Estimates, from a fitted model

For each compound: ML-estimated band gap [eV]; ML-estimated static permittivity; ML-estimated volume per atom [Å³]; ML-estimated Debye temperature [kelvins]
K3 O13 P1 W3 | 3.37 14 14.84 300
K1 Sc1 Se2 | 2.43 13 25.8 277
Bi2 Ge1 S4 (R-3m, No. 166) | 0.84 180 24.0 207
Zn0.78Hg0.22Se | 1.52 11 23.8 231
Ba1 Ga2 S10 W3 | 1.44 11 21.9 256
Al0.69In0.31N | 3.64 10 11.78 655
Na1 Sb1 Se6 Si2 (P21, No. 4) | 1.86 17 26.1 186
K0.1Rb0.9H2Cl3O9 | 7.81 5.1 14.53 234
Ca2Re2Se7 | 0.91 16 23.9 204
Ag2 Mn1 S4 Sn1 | 1.87 9 23.4 210
P2 Pd1 Rb2 Se6 | 1.68 9 29.2 146
Pd6 Rh3 Si9 Sr6 Te8 | 0.92 17 22.5 233
Ba3 Ca1 O6 Zr1 | 4.41 22 17.03 359
As2 Na1 Se6 Sm1 | 1.42 18 25.4 193
As1 Au1 Se4 | 1.19 14 26.3 152
Na1 O6 Se2 Tm1 | 5.04 9 14.59 306